Surrogate-model predictions

estimated r2SCAN+rVV10 predicts that V₆Si₅ (010) [Ibam] grown on Hf₃Ge₂ (110) [P4/mbm] has a work of separation per unit area of 4.07 J m-2.
estimated r2SCAN+rVV10 gives Cu (100) [Fm-3m] grown on SrH₂ (100) [Pnma] (remark: this method failed a lab check: work of separation) a work of separation per unit area of 1.51 J m-2.
estimated r2SCAN+rVV10 predicts that WP₂ (111) [Cmc2₁] grown on LiZn (111) [Fd-3m] has a work of separation per unit area of 1.77 J m-2.
estimated r2SCAN+rVV10 predicts that MgMoN₂ (0001) [P6₃/mmc] grown on BN (0001) [P6₃/mmc] has a work of separation per unit area of 0.6 J m-2.
estimated r2SCAN+rVV10 predicts that Pnma SrCaSn(001) on P4/mmm Ca3BN3(110) has a work of separation per unit area of 1.2 J m-2.
estimated r2SCAN+rVV10 predicts that Ti₃AlC (100) [Pm-3m] grown on KTbS₂ (10-14) [R-3m] (remark: this method failed a lab check: work of separation) has a work of separation per unit area of 1.89 J m-2.
estimated r2SCAN+rVV10 predicts that R-3c Ti2O3(0001) on F-43m YNiBi(110) (remark: this method failed a lab check: work of separation) has a work of separation per unit area of 1.88 J m-2.
estimated r2SCAN+rVV10 gives CoGa (110) [Pm-3m] grown on Ir (100) [Fm-3m] a work of separation per unit area of 4.76 J m-2.